ML estimates for known or invented materials.

At the ML-r2SCAN+rVV10 and HSE06 level, Cu3(SeO3)2Cl2 (C2/m) shows a high-frequency dielectric constant of 3.79. At the ML-DFT-HSE06 level, monoclinic SrZnGa2S5 (strontium zinc gallium sulfide) (C2/c, #15) shows a high-frequency dielectric constant of 4.89. At the ML-r2SCAN+U level, InSbO3 (P41) shows a high-frequency dielectric constant of 4.40. At the ML-DFT-r2SCAN level, hexagonal LiBrO3 (P63, #173) shows a high-frequency dielectric constant of 2.96. At the ML-HSE06, on the structure from r2SCAN level, trigonal K2SrO2 (potassium strontium oxide) (P-3m1, #164) shows a high-frequency dielectric constant (HSE06) of 2.95. According to ML-DFT-r2SCAN, CaC4O4 (R3) has a high-frequency dielectric constant ε_∞ (r2SCAN) of 2.85. According to ML-DFT-r2SCAN, orthorhombic SrLaCuS3 (strontium lanthanum copper sulfide) (Cmcm, #63) has a high-frequency dielectric constant ε_∞ (r2SCAN) of 5.88. According to ML-r2SCAN+U and HSE06, cubic Ba2CrPuO6 (barium chromium plutonium oxide) (Fm-3m, #225) has a high-frequency dielectric constant of 5.06. According to ML-r2SCAN and r2SCAN+rVV10, orthorhombic MgC2O4·2H2O has a high-frequency dielectric constant of 2.35. According to ML-DFT-r2SCAN, trigonal BaZn2P2 (barium zinc phosphide) (P-3m1, #164) has a high-frequency dielectric constant of 10.5. At the ML-r2SCAN and r2SCAN+rVV10 level, monoclinic Mg9In11P3Se21 (C2/m, #12) shows a high-frequency dielectric constant of 8.5. At the ML-DFT-HSE06 level, monoclinic Sr4DyO(BO3)3 (Cm, #8) shows a high-frequency dielectric constant of 2.87.